{"compound": "R-3 ZnPdF6(01-12) on I41/amd TaBO4(110)", "method": "ML-r²SCAN+rVV10 with HSE06 band edges", "valence band offset ΔEv (positive if lower in the substrate) [eV]": -1.25}